Estimated by a model fitted to DFT

surrogate r²SCAN+rVV10 gives Mg₃Nb₆O₁₁(101̄0) (P3̄m1)/LaCuO₂(011̄2) (R3̄m) an ideal work of separation of 1.89 J/m².
surrogate r²SCAN+rVV10 predicts that TbMg(110) (Pm3̄m)/PtSe₂(0001) (P3̄m1) has an ideal work of separation of 1.99 J/m².
surrogate r²SCAN+rVV10 predicts that SrMoO₄(001) (scheelite type) with a Re(0001) overlayer (remark: this method failed a lab check: a work of adhesion's change between two substrates) has an ideal work of separation of 0.9 J/m².
surrogate r²SCAN+rVV10 gives YSi₂(112̄0) (P6/mmm)/TiB(101) (Pnma) an ideal work of separation of 3.05 J/m².
surrogate r²SCAN+rVV10 predicts that Cmc21 Si2N2O(010) on P212121 As2O5(101) has an ideal work of separation of 1.98 J/m².
surrogate r²SCAN+rVV10 gives TaSi₂(101̄0) (P6₄22)/LaScO₃(100) (Pnma) (remark: this method failed a lab check: work of separation) an ideal work of separation of 1.81 J/m².
surrogate r²SCAN+rVV10 gives Zn(0001) (P6₃/mmc)/BaTiO₃(210) (P4mm) (remark: this method failed a lab check: work of separation) an ideal work of separation of 0.96 J/m².
surrogate r²SCAN+rVV10 gives BaAg₅(0001) (P6/mmm)/Ag₂SeO₄(001) (Fddd) (remark: this method failed a lab check: work of separation) an ideal work of separation of 1.52 J/m².
surrogate r²SCAN+rVV10 gives PtGe₂(101) (Pnnm)/BaF₂(110) (Fm3̄m) (remark: this method failed a lab check: work of separation) an ideal work of separation of 0.58 J/m².
surrogate r²SCAN+rVV10 gives NbP(001) (I4₁md)/NbN(100) (Fm3̄m) an ideal work of separation of 2.94 J/m².
surrogate r²SCAN+rVV10 predicts that W₅Si₃(100) (I4/mcm)/Al₂O₃(011̄2) (R3̄c) (remark: this method failed a lab check: work of separation) has an ideal work of separation of 1.64 J/m².
surrogate r²SCAN+rVV10 predicts that Li₂O(111) (Fm3̄m)/ZnF₂(101) (P4₂/mnm) has an ideal work of separation of 0.64 J/m².